Machine-learning estimates, not calculations

compound & symmetry & case & functional & E$_b$ (> 0 is attractive) for (Ge$_\text{Si}$-Li$_\text{i}$)$^{1+}$ formed from Ge$_\text{Si}^{0}$ + Li$_\text{i}^{1+}$ [eV] \\
\hline
3C-SiC & F-43m & Ge on Si's site next to interstitial Li & ML-estimated HSE06 hybrid DFT & 0.07 \\